Learned estimates of DFT results (not first-principles results)

According to ML-HSE06, Ag2S2O7 in P-6 has an electronic dielectric constant of 2.73.
At the ML-r²SCAN+rVV10 level, Cs2Na2CeS4 in C2/m shows a shear modulus G of 16.3 GPa.
At the ML-r²SCAN with HSE06 band edges level, MoNi3 deposited on gallium nitride (0001) (remark: this method failed a lab check) shows an n-SBH of 1.01 eV.
At the ML-r²SCAN+rVV10 with HSE06 band edges level, germanium(110) grown on strontium tungstate (001) shows a valence band offset (Ge relative to SrWO4) of 4.65 eV.
According to ML-r2SCAN, LaPd4Al8 in I4/mmm has a shear modulus G of 74 GPa.
According to ML-HSE06, Zn2P2Te6 in R-3 has an electronic dielectric constant of 10.9.
According to ML-r²SCAN+rVV10 with HSE06 band edges, monolayer tungsten disulfide on a molybdenum disilicide (110) electrode (remark: this method failed a lab check) has an n-SBH of 0.47 eV.
At the ML-r2SCAN level, a PtW gate electrode on a-HfO2, with 4.5 interfacial O atoms per nm² (remark: a learned potential made the glass; this method failed a lab check) shows an effective metal work function of 4.93 eV.
According to ML-r²SCAN+rVV10, from the Fermi surface, NbTa2O6 in C2/m has a mean intraband plasma frequency of 2.08 eV.
At the ML-HSE06 + spin-orbit coupling level, the junction between Si1−xGex (x = 0.4375) and MgS1−xTex (x = 0.0625) on a (110) Ge substrate (remark: this method failed a lab check) shows a conduction band offset (MgS0.9375Te0.0625 relative to Si0.5625Ge0.4375) of 0.51 eV.
At the ML-r2SCAN level, YNaF6 in R-3 (remark: without LO-TO splitting) shows a highest optical phonon frequency at Γ of 559 cm-1.
According to ML-r²SCAN+U, with HSE06's ε∞, Cu2LaSiO5 in C2/m has a static k value of 13.3.
At the ML model of a dielectric-dependent hybrid + spin-orbit coupling level, the junction between SrxCa1−xSnO3 (x = 0.5) and LaAlxSc1−xO3 (x = 0.25) on a (001) La0.5Y0.5Ga0.5Sc0.5O3 substrate (remark: this method failed a lab check) shows a conduction band offset (LaAl0.25Sc0.75O3 relative to Sr0.5Ca0.5SnO3) of 2.24 eV.
At the ML-r²SCAN+rVV10 level, monolayer molybdenum diselenide on a tungsten(110) electrode shows an unrelaxed interfacial cleavage energy of 1.52 J/m².
At the ML-r²SCAN+D3 level, amorphous As37Te9S54 (remark: a learned potential made the glass) shows a predicted band gap excluding tail states of 1.82 eV.
According to ML-r2SCAN, NbAu2 deposited on cadmium telluride (110) has an interfacial energy of 1.00 J/m².
At the ML-r2SCAN level, the (110) facet of Ca2CdN2 in I4/mmm shows a surface energy of 0.60 J/m².
At the ML-HSE06 level, the (100) surface of LiSrSb in Pnma (from the bulk band edges) shows an ionisation energy of 2.07 eV.
According to ML-HSE06 with spin-orbit coupling where it matters, over all directions, Zn3Cu6Sn2Ge4S10O6 in C2/c has a CBM effective mass of 0.56 m_0.
At the ML-r2SCAN level, Ba3SrP2O9 in P-1 shows a heat of formation of -3.16 eV atom⁻¹.
At the ML-r2SCAN level, C3H5N3O4S in P-1 shows a CBM effective mass of 6.9 m_0.
At the ML-r²SCAN+rVV10 level, non-crystalline La4Se96 (remark: a learned potential made the glass) shows an elastic modulus of 12.6 GPa.
At the ML-r2SCAN level, Bi2InYO6 in P21/c shows a shear modulus G of 57 GPa.
According to ML-r²SCAN+rVV10, amorphous Zr38Y35La27 oxide (remark: a learned potential made the glass) has an elastic modulus of 110 GPa.